Q: What does ML-r2SCAN give for U3Bi (Pm-3m)?
A: The intraband plasma frequency is 3.57 eV.

Q: What does ML-r2SCAN+rVV10 give for tetragonal SnYSe (P4/nmm, No. 129)?
A: The intraband plasma frequency is 5.24 eV.

Task: estimate the ML-r2SCAN result for orthorhombic Al9Mn4 (Fmm2, No. 42).
Answer: intraband plasma frequency 2.26 eV

Task: estimate the ML-r2SCAN result for monoclinic Pt2Rh2Ti3 (C2/m, No. 12).
Answer: intraband plasma frequency 2.91 eV

Task: estimate the ML-r2SCAN result for monoclinic Pt8Ge2Ga (C2/m, No. 12).
Answer: intraband plasma frequency 3.90 eV

Q: What does ML-r2SCAN give for Sr4Pd3Ga (Pmm2)?
A: The intraband plasma frequency is 3.00 eV.

Task: estimate the ML-r2SCAN result for trigonal Zn2MoHf3 (P-3m1, No. 164).
Answer: intraband plasma frequency 3.01 eV

Q: What does ML-r2SCAN give for La3Co7B2 (C2/m)?
A: The intraband plasma frequency is 1.59 eV.

Task: estimate the ML-r2SCAN result for monoclinic Co6TiLa12 (Cm, No. 8).
Answer: intraband plasma frequency 1.79 eV

Task: estimate the ML-r2SCAN result for MgNbFeIr (F-43m).
Answer: intraband plasma frequency 2.04 eV

Q: What does ML-r2SCAN give for monoclinic Zn5Ga (C2/m, No. 12)?
A: The intraband plasma frequency is 9.40 eV.

Task: estimate the ML-r2SCAN result for orthorhombic W4Ga4CrTaY (Pmc2_1, No. 26).
Answer: intraband plasma frequency 2.15 eV

Task: estimate the ML-r2SCAN result for Hf2Nb3Si6Ge2 (P-1).
Answer: intraband plasma frequency 2.94 eV

Task: estimate the ML-r2SCAN result for CsCl-type OsHf.
Answer: intraband plasma frequency 4.01 eV

Q: What does ML-r2SCAN give for monoclinic Zr9Si2Ni24Ge (Cm, No. 8)?
A: The intraband plasma frequency is 1.90 eV.

Task: estimate the ML-r2SCAN result for tetragonal Pt7ZrGe2 (I4/mmm, No. 139).
Answer: intraband plasma frequency 4.08 eV